According to ML-r2SCAN+D3, melt-quenched amorphous Sb48Te52 (at.%) (remark: a learned potential made the glass) has a formation energy of 0.02 eV atom⁻¹.
According to ML-r2SCAN, amorphous Sb57Al39Sr4 oxynitride with 26% N (remark: a learned potential made the glass) has a formation energy of -1.82 eV atom⁻¹.